Estimates for ideal, clean interfaces

tin(110) grown on iridium oxide (110)
functional: ML-predicted r²SCAN+rVV10
ideal work of separation: 2.3 J/m2

Pm-3n Nb3Sn(110) on I-42m NiSi3P4(102)
functional: ML-predicted r²SCAN+rVV10
remark: this method failed a lab check: work of separation
ideal work of separation: 4.6 J/m2

molybdenum digermanide (100) grown on hexagonal cadmium selenide (10-10)
functional: ML-predicted r²SCAN+rVV10
remark: this method failed a lab check: work of separation
ideal work of separation: 1.3 J/m2

Co2Al9(101) grown on KPrO2(0001)
functional: ML-predicted r²SCAN+rVV10
remark: this method failed a lab check: work of separation
ideal work of separation: 0.6 J/m2